Machine-learning estimates, not calculations

formula; functional; remark; result
Nb(110) coating on Y-terminated YB₂(112̄1) (aluminium diboride type); ML-r²SCAN+rVV10; this method has passed no lab check, and failed one on pairs that react; work of interfacial separation per unit area 2.2 J m⁻²
tetragonal TiAl(001) covered by orthorhombic Fe₃Al₂Si₄(001); ML-r²SCAN+rVV10; -; interface separation energy 4.4 J m⁻²
Ga(010) on B-ended ReB2(0001) (rhenium diboride structure); ML-r²SCAN+rVV10; this method has passed no lab check, and failed one on pairs that react; work of interfacial separation per unit area 1.7 J m⁻²
rhombohedral InBO₃(101̄4) covered by rhombohedral HgIn(011̄2); ML-r²SCAN+rVV10; this method failed a lab check: work of separation; interface separation energy 0.8 J m⁻²
Zr(0001) coating on VSi-terminated V₃Si(001) (A15 type); ML-r²SCAN+rVV10; this method has passed no lab check, and failed one on pairs that react; work of interfacial separation per unit area 4.2 J m⁻²
cubic AuZn(110) covered by body-centered cubic K(100); ML-r²SCAN+rVV10; -; interface separation energy 1.1 J m⁻²
F-43m BeTe(110) on I4/mmm Bi2O2Te(103); ML-r²SCAN+rVV10; -; interface separation energy 0.7 J m⁻²
Fm-3m Cu(111) on P4/mmm TiAl(101); ML-r²SCAN+rVV10; -; interface separation energy 3.5 J m⁻²